Estimates from a network trained on simulations for known or invented materials (not calculations).

When a (331)-oriented surface of B<sub>12</sub>Pa [#225] is calculated with ML-r2SCAN, the workfunction is 4.07 eV.